Estimates, from a fitted model

Columns: ML-estimated band gap energy [electronvolts]; ML-estimated Young's modulus [gigapascals]; ML-estimated Debye characteristic temperature [K]
Zr$_{2}$BaO$_{5}$: 4.77, 183, 471
Sr2EuInTe5: 1.28, 39.6, 161
Be2Sn0.25Si0.75S4: 3.22, 93, 447
Ge$_{0.07}$Pb$_{0.9}$Se$_{0.93}$S$_{0.1}$: 0.31, 61, 168
KP$_{0.1}$As$_{0.9}$O$_{2}$: 4.00, 32.7, 253
Zn$_{0.99}$Ga$_{0.04}$As$_{0.01}$Se$_{0.96}$: 2.49, 73, 275
Tm$_{6}$Rb$_{2}$Se$_{3}$S$_{7}$: 2.50, 73, 238
BaCaMgAs2: 1.41, 71, 276